Estimates, from a fitted model

Columns: ML-estimated formation enthalpy [eV/at.]; ML-estimated linear thermal expansion coefficient [ppm/K]
Ti5Ni3: -0.32 11.5
LiYH4S4: -0.94 19.0
K2MoTe4: -0.59 31.4
AuP: -0.08 12.4
Sc0.71S2Pb1.29: -1.20 16.0
Li9CrS6: -1.38 21.9
EuSi2O19: -0.97 18.6
Sn3.99Si0.01P2.65: -0.14 15.4
Cr6Si5: -0.29 12.1
YbSi2: -0.55 13.5
PbH2I2O7: -0.68 25.7
YbSbS4: -0.98 12.7
In2As2O7: -1.65 8.7
Mn2W: 0.00 11.7
WI5: -0.15 29.5
Ho5Hg4: -0.54 14.9
Cs4MnS3O12: -2.02 24.2
Cs3DyBr6: -2.17 35.3
Ta3Ni9B6W2: -0.44 8.4
CsIF2: -1.98 41.0
VNO: -1.54 8.5
hexagonal LaAl0.28Ni4.72 (No. 191): -0.29 11.8
PbSe6: -0.10 20.1
Zn3O2: -1.27 12.5